Machine-learning estimates, not calculations

surrogate r2SCAN+rVV10 predicts that the body-centered cubic Ta(110)/L12 ScRh3(111) interface has a work of separation W_sep of 5.13 J m⁻². surrogate r2SCAN+rVV10 gives the fcc Cu(111)/rhombohedral KYS2(0001) interface (remark: this method failed a lab check: work of separation) a work of separation W_sep of 0.34 J m⁻². surrogate r2SCAN+rVV10 gives the CuAu(101)/Ti-terminated Mn5Si3-type Ti5Si3(10−11) interface (remark: this method has passed no lab check, and failed one on pairs that react) a work of separation W_sep of 3.29 J m⁻². surrogate r2SCAN+rVV10 gives Fm-3m NbC(100) on P21/c LaVO4(010) (remark: this method failed a lab check: work of separation) a work of separation W_sep of 0.93 J m⁻². surrogate r2SCAN+rVV10 gives the Zr(0001)/B-terminated aluminium diboride-type HfB2(0001) interface (remark: this method has passed no lab check, and failed one on pairs that react) a work of separation W_sep of 7.8 J m⁻². surrogate r2SCAN+rVV10 gives the monoclinic TaS3(10-1)/cubic MgPd(110) interface a work of separation W_sep of 0.91 J m⁻². surrogate r2SCAN+rVV10 predicts that Sb(0001) on WO2(100) (tugarinovite structure) (remark: this method has passed no lab check, and failed one on pairs that react) has a work of separation W_sep of 0.72 J m⁻². surrogate r2SCAN+rVV10 gives the hexagonal Ru(10-10)/β-CdUO4(010) interface (remark: this method failed a lab check: work of separation) a work of separation W_sep of 1.65 J m⁻². surrogate r2SCAN+rVV10 predicts that the trigonal Ti2O(0001)/hexagonal MoN(10-11) interface has a work of separation W_sep of 5.43 J m⁻². surrogate r2SCAN+rVV10 predicts that the cubic KBr(110)/rhombohedral KErTe2(10-14) interface has a work of separation W_sep of 0.37 J m⁻². surrogate r2SCAN+rVV10 predicts that the cubic PdCu3(111)/cubic Ir(111) interface has a work of separation W_sep of 4.55 J m⁻². surrogate r2SCAN+rVV10 gives the hexagonal Nb3S4(10-10)/trigonal TiSe2(0001) interface a work of separation W_sep of 1.31 J m⁻². surrogate r2SCAN+rVV10 predicts that the hexagonal AuSn(0001)/orthorhombic Sr3As4(010) interface (remark: this method failed a lab check: work of separation) has a work of separation W_sep of 1.29 J m⁻². surrogate r2SCAN+rVV10 gives the fcc Cu(110)/orthorhombic MoO3(100) interface (remark: this method failed a lab check: work of separation) a work of separation W_sep of 1.27 J m⁻². surrogate r2SCAN+rVV10 predicts that Fm-3m Th(100) on Pm-3m VIr3(100) has a work of separation W_sep of 4.48 J m⁻². surrogate r2SCAN+rVV10 predicts that the cubic NiMnSb(111)/β-ThCl4(101) interface (remark: this method failed a lab check: work of separation) has a work of separation W_sep of 0.74 J m⁻².